1. a-Al0.72Si0.21Ti0.07Ox: ML-DFT-r2SCAN (remark: a learned potential made the glass) static dielectric constant 8.1
2. a-AlNaOx (Al:Na = 85:15): ML-DFT-r2SCAN (remark: a learned potential made the glass) static dielectric constant 8.1
3. amorphous Al34La30Zr20W16 oxide: ML-DFT-r2SCAN (remark: a learned potential made the glass) static dielectric constant 17.1
4. a-Hf0.51Ba0.49Ox: ML-DFT-r2SCAN (remark: a learned potential made the glass) static dielectric constant 15.5